Estimates for ideal, clean interfaces

a film of Zr₃Te(101) (I-4) on Tb(10-11) (P6₃/mmc) was studied in ML-predicted r2SCAN+rVV10, where its W_sep equals 2.42 J m⁻².